Estimates, from a fitted model

For each compound: ML-estimated zero-frequency dielectric constant; ML-estimated Debye temperature [K]
BaCS3, 9 210
CaTi1.99V0.01O4 (calcium titanium vanadium oxide), 15 670
monoclinic Ca4YB3S10 (Cm), 11 340
Sc2Si2Ag4S9, 11 250
I2Te, 12 110
Bi0.44Y0.56VO4 (bismuth yttrium vanadium oxide), 23 380
Sr2ZnPt2O7, 12 340
Ca2LaSbO6, 18 470